These calculated values have been blurred a little, so none is exact

4H-SiC [P63mc], one F atom in place of a host C atom with substitutional Al on the Si site as its nearest neighbour
functional: approximate HSE06
ε(+2/0) measured down from the conduction band edge: 1.69 eV

α-Al2O3, C on O's site next to F on O's site
functional: approximate HSE06
CBM-referenced depth of ε(+3/+2): 5.74 eV

wurtzite GaN, nearest-neighbor pair of Ca in place of one Ga atom and substitutional Be on the Ga sublattice
functional: approximate HSE06
0/-1 thermodynamic level below the CBM: 2.39 eV

monoclinic HfO2 [P21/c], Ba on Hf's site next to La on Hf's site
functional: approximate HSE06
remark: the host may rearrange around Ba_Hf–La_Hf(-1)
charge transition level (-1/-3) below the conduction band minimum: 4.19 eV

monoclinic ZrO2 [P21/c], substitutional Ta on the Zr sublattice paired with a vacant O site
functional: approximate HSE06
transition level below conduction band (+1/0): 0.76 eV

α-quartz SiO2, complex of Mg replacing a Si atom and substitutional Mg on the Si sublattice
functional: approximate HSE06
remark: Mg_Si–Mg_Si can rearrange into a lower defect
0/-1 thermodynamic level below the CBM: 4.65 eV

cubic Y2O3 [Ia-3], Zr_Y substitution beside Si replacing an Y atom
functional: approximate HSE06
+2/0 transition level relative to the CBM (downward): 1.06 eV